Estimated by a model fitted to DFT

Crystal; Functional; Remark; Result
AlP(111)B/Cd2GeAs4(100); ML-r2SCAN+rVV10; -; work of separation per unit area 0.98 J m⁻²
Sr2NI(11-20)/CuGaO2(01-12); ML-r2SCAN+rVV10; -; work of separation per unit area 1.2 J m⁻²
Cu3Sn(100)/Y3GaO6(110); ML-r2SCAN+rVV10; this method failed a lab check: work of separation; work of separation per unit area 0.88 J m⁻²
CuS2(100)/Rh(100); ML-r2SCAN+rVV10; -; work of separation per unit area 2.77 J m⁻²
LaFeO3(100)/ZnSiAs2(110); ML-r2SCAN+rVV10; -; work of separation per unit area 1.54 J m⁻²
LiTl(111)/Ag(111); ML-r2SCAN+rVV10; -; work of separation per unit area 1.48 J m⁻²
VSi-ended A15-type V3Si(001) covered by CoAl(110); ML-r2SCAN+rVV10; this method has passed no lab check, and failed one on pairs that react; interface separation energy 4.36 J m⁻²
TbHg(110)/HoTl(111); ML-r2SCAN+rVV10; -; work of separation per unit area 2.08 J m⁻²
CoAl(111)/rhombohedral CuAlO2(01-12); ML-r2SCAN+rVV10; this method failed a lab check: work of separation; work of separation per unit area 1.64 J m⁻²
P-6m2 WN(10-10) on P42/nmc ZrO2(001); ML-r2SCAN+rVV10; this method failed a lab check: work of separation; work of separation per unit area 0.73 J m⁻²
Pm-3m HoTl(111) on Pa-3 RuTe2(111); ML-r2SCAN+rVV10; this method failed a lab check: work of separation; work of separation per unit area 2.62 J m⁻²
P-31c Ti3O(10-10) on Pm-3m ErMg(110); ML-r2SCAN+rVV10; -; work of separation per unit area 2.65 J m⁻²
LaAsTe(001)/LaSeF(10-10); ML-r2SCAN+rVV10; -; work of separation per unit area 0.67 J m⁻²
Ir2P(100)/Ni3Sn4(100); ML-r2SCAN+rVV10; -; work of separation per unit area 4.02 J m⁻²
Fm-3m Pd(100) on Cmcm ScGe(010); ML-r2SCAN+rVV10; -; work of separation per unit area 3.96 J m⁻²
Fm-3m TiN(100) on F-43m ZnTe(110); ML-r2SCAN+rVV10; this method failed a lab check: work of separation; work of separation per unit area 0.51 J m⁻²